Estimated by a model fitted to DFT

{"compound": "monoclinic HfO2", "system": "substitutional K on the Hf site immediately neighbouring the Ba-on-Hf substitution", "method": "ML-estimated HSE06", "remark": "shallow levels aren't counted", "thermodynamic -3/-5 level above the valence band [eV]": 2.57}
{"compound": "wurtzite GaN", "space_group": "P63mc", "system": "Be interstitial with one S atom in place of a host N atom as its nearest neighbour", "method": "ML-estimated HSE06", "remark": "shallow levels aren't counted", "transition level below conduction band (+3/+1) [eV]": 0.38}
{"compound": "bixbyite In2O3", "system": "Mo on the In site paired with a Fe interstitial", "method": "ML-predicted HSE06", "remark": "shallow levels aren't counted", "location of ε(+2/+1) above the valence band edge [eV]": 2.24}
{"compound": "4H-SiC", "system": "boron substituting for silicon next to a N_i interstitial", "method": "surrogate HSE06", "E_B (neutral) [eV]": 2.94}
{"compound": "β-Si3N4", "space_group": "P63/m", "system": "substitutional C on the N sublattice next to interstitial Li", "method": "ML-predicted HSE06", "remark": "shallow levels aren't counted", "+1/0 thermodynamic level (from VBM) [eV]": 1.05}
{"compound": "corundum (Al2O3)", "system": "O interstitial adjacent to the Te-on-O substitution", "method": "ML-predicted HSE06", "remark": "shallow levels aren't counted", "+3/+2 transition level relative to the CBM (downward) [eV]": 7.2}
{"compound": "diamond (C)", "system": "Mg_C substitution beside Cl at a C site", "method": "ML-estimated HSE06", "reaction energy gain for Cl_C(+2) + Mg_C(-1) → Cl_C–Mg_C(+1) [eV]": 5.82}
{"compound": "rhombohedral LaAlO3", "space_group": "R-3c", "system": "complex of Fe in place of one Al atom and a vacancy on the La site", "method": "ML-predicted HSE06", "remark": "shallow levels aren't counted", "distance of the 0/-1 level below the conduction band [eV]": 4.79}
{"compound": "2H-AlN", "system": "Fe in place of one Al atom paired with Hf substituting for Al", "method": "estimated HSE06", "binding energy of the pair in charge state -1 [eV]": 0.7}
{"compound": "h-BN", "system": "Sn on the B sublattice and Mg on the B sublattice side by side", "method": "ML-estimated HSE06", "binding energy (positive if they attract) (between neutral defects) [eV]": 3.18}
{"compound": "zinc-blende AlAs", "system": "complex of a single Si atom replacing As and the Ga-on-Al substitution at nearest-neighbour separation", "method": "ML-estimated HSE06", "fixed-charge binding energy (q = -1) [eV]": 0.09}
{"compound": "β-Ga2O3", "system": "Y at a Ga site beside N replacing an O atom", "method": "surrogate HSE06", "E_B (neutral) [eV]": -0.44}
{"compound": "SiGe, ordered as zinc blende (the real alloy is random)", "system": "mobile interstitial Al in the +3 charge state", "method": "ML-r2SCAN", "activation energy for migration [eV]": 1.2}
{"compound": "GaSb-I", "system": "first-neighbour pair formed by one N atom in place of a host Sb atom and Si occupying one Ga site", "method": "estimated HSE06", "neutral binding energy [eV]": 0.13}
{"compound": "anatase TiO2", "system": "Ag on Ti's site next to Ga on O's site", "method": "estimated HSE06", "binding energy (positive if they attract) (between neutral defects) [eV]": 5.8}